formula; symmetry; theory; predicted band gap Eg [eV]
Rh₂SO₆; P4₂/mnm; ML-DFT-HSE06; 1.2
Ti₃H₁₄N₂O₁₁S₂U; P1̄; ML-DFT-HSE06; 3.5
YNiGe₄Ir₃Pd; R3̄m; ML-DFT-HSE06; 0.0
C₁₁H₁₇FN₈O₃; P1̄; ML-DFT-HSE06; 4.3